Estimates, from a fitted model

For each compound: ML-estimated band gap [eV]; ML-estimated thermal conductivity [W/(m K)]
Al3SbSeF10 is 4.47, 2.0
BN0.97O0.03 is 5.93, 210
Gd2SnS1.25Se3.75 (No. 55) is 1.01, 1.0
Ag2MgSiTe4 is 1.77, 0.59
NbLiCaO4 is 4.74, 2.6
HfZn3K2As4 is 0.98, 1.7
TaAl3S7 is 2.14, 1.6
KAsS2 is 2.23, 1.5
NdInTl2Se4 is 1.49, 0.52
Cd0.97Co0.03Se is 1.85, 4.4
Mg3Rb2S4 is 4.33, 1.7
RbZnSe4 is 2.02, 0.70
antimony oxybromide is 2.99, 1.5
Pr0.4Lu0.6VO4 is 3.45, 5.9
MgK2Te2 is 3.17, 1.1
Hg0.5Cd0.5Te is 0.38, 1.3
BaNdAsO is 1.33, 1.9
CsCa0.96Tm0.04Br3 is 6.48, 0.67
Ca2ZnNa2Se2O2 is 3.14, 2.1
CdNd6Si2Te14 is 1.09, 0.61
Cd4Al5RbSe12 is 2.64, 1.0
Y0.01Zn2.99Sb2 is 0.50, 1.9
ScCuZn0.003Ca0.027O2 (No. 166) is 3.94, 5.6
Ge0.17OHg0.83 is 2.21, 1.4
lutetium scandate (No. 62) is 5.86, 3.0
Na0.9Li0.1I is 5.60, 0.9
Co2FeSc2K6Se10 is 1.18, 1.2
Tb2Na2AsSe10 is 1.59, 0.75
BaAl2GeO6 is 5.44, 2.9
Cu2TlSbSe4 is 0.81, 1.3
Cs3SbSnAs4 is 0.89, 0.56
CdCu2GeSe3.59S0.41 is 1.35, 1.5